Surrogate-model predictions

film of W(100) [Im-3m] on rhombohedral Sb(0001) by ML-r2SCAN+rVV10 → work of interfacial separation 2.77 J m⁻²
film of tetragonal Hf<sub>3</sub>Si<sub>2</sub>(111) on orthorhombic Cu<sub>3</sub>PSe<sub>4</sub>(110) by ML-r2SCAN+rVV10 (remark: this method failed a lab check: work of separation) → work of interfacial separation 2.7 J m⁻²
film of cubic LaCd(100) on rhombohedral La<sub>4</sub>Ti<sub>3</sub>O<sub>12</sub>(0001) by ML-r2SCAN+rVV10 (remark: this method failed a lab check: work of separation) → work of interfacial separation 1.56 J m⁻²
film of tetragonal MnPt(101) on trigonal Ta<sub>2</sub>C(0001) by ML-r2SCAN+rVV10 → work of interfacial separation 4.67 J m⁻²
film of cubic TiC(100) on tetragonal NiF<sub>2</sub>(110) by ML-r2SCAN+rVV10 (remark: this method failed a lab check: work of separation) → work of interfacial separation 1.18 J m⁻²
film of hexagonal TaS<sub>2</sub>(0001) on orthorhombic TaVO<sub>5</sub>(100) by ML-r2SCAN+rVV10 (remark: this method failed a lab check: work of separation) → work of interfacial separation 0.15 J m⁻²
I4/mmm Ba4Sb2O(101) on P21/m In6S7(001) by ML-r2SCAN+rVV10 → work of interfacial separation 0.89 J m⁻²
film of cubic Na(110) on rhombohedral Ti<sub>5</sub>Al<sub>2</sub>C<sub>3</sub>(0001) by ML-r2SCAN+rVV10 → work of interfacial separation 1.23 J m⁻²